Properties predicted by machine learning for known or invented materials

## V3Ni6P5W in Fm-3m
ML-r2SCAN meta-GGA results
absorptive part of the interband relative permittivity at 1.5 eV: 26.2

## KHfAtO6 in P312
ML-r2SCAN meta-GGA results
electron effective mass along c: 2.74 m_0